Properties predicted by machine learning for real and hypothetical materials.

Fm-3m NaI(100) on P63cm GdInO3(10-10) by ML-r2SCAN+rVV10 with HSE06 band edges (remark: 4f levels left out) -> conduction band step from GdInO₃ to NaI 1.73 eV
film of LiBr(100) (Fm-3m) on HgCdTe₂(100) (P-4m2) [zincblende (110)], fit 2 by ML-r2SCAN+rVV10 with HSE06 band edges -> conduction band step from HgCdTe₂ to LiBr 3.80 eV